Estimated by a model fitted to DFT

estimated r2SCAN+rVV10 predicts that monoclinic ZrTe3 (10-1) deposited on cubic GaN (110) (remark: this method failed a lab check: work of separation) has a separation work of 0.73 J/m^2.

estimated r2SCAN+rVV10 gives body-centered cubic V (110) deposited on FeSi-type PdGa (110) a separation work of 3.64 J/m^2.

estimated r2SCAN+rVV10 gives hexagonal AuSn (10-10) deposited on tetragonal Sr2TiO4 (110) (remark: this method failed a lab check: work of separation) a separation work of 0.6 J/m^2.

estimated r2SCAN+rVV10 predicts that cubic LaAlO3 (100) deposited on rhombohedral NaLuS2 (10-14) has a separation work of 1.6 J/m^2.

estimated r2SCAN+rVV10 predicts that orthorhombic CoGe2 (201) deposited on hexagonal VB2 (10-11) has a separation work of 2.8 J/m^2.

estimated r2SCAN+rVV10 gives cubic InP (110) deposited on cubic BeS (110) a separation work of 0.29 J/m^2.

estimated r2SCAN+rVV10 gives hexagonal NiSb (10-10) deposited on hexagonal AlB2 (0001) a separation work of 1.41 J/m^2.

estimated r2SCAN+rVV10 predicts that Fm-3m Al(110) on Pna21 BiInO3(010) (remark: this method failed a lab check: work of separation) has a separation work of 1.83 J/m^2.

estimated r2SCAN+rVV10 gives tetragonal Ba3In2O6 (001) deposited on cubic Ag2O (100) a separation work of 1.23 J/m^2.

estimated r2SCAN+rVV10 predicts that hexagonal Sc5Ge3 (0001) deposited on tetragonal Th2N2Te (101) (remark: this method failed a lab check: work of separation) has a separation work of 1.88 J/m^2.

estimated r2SCAN+rVV10 predicts that rhombohedral Y2C (0001) deposited on hexagonal ZnO (0001)A (remark: this method failed a lab check: work of separation) has a separation work of 4.33 J/m^2.

estimated r2SCAN+rVV10 predicts that trigonal Ge2Sb2Te5 (0001) deposited on cubic InP (111)B has a separation work of 0.41 J/m^2.

estimated r2SCAN+rVV10 predicts that hexagonal ScB2 (10-11) deposited on cubic YbHg (110) has a separation work of 2.23 J/m^2.

estimated r2SCAN+rVV10 predicts that monoclinic TiO (201) deposited on orthorhombic LaYO3 (001) (remark: this method failed a lab check: work of separation) has a separation work of 1.78 J/m^2.

estimated r2SCAN+rVV10 predicts that cubic YH2 (110) deposited on cubic RuSi (100) (remark: this method failed a lab check: work of separation) has a separation work of 2.38 J/m^2.

estimated r2SCAN+rVV10 gives Pt(111) on ZrC(001) (rock salt structure) (remark: this method has passed no lab check, and failed one on pairs that react) an ideal work of separation (W_sep) of 3.39 J/m^2.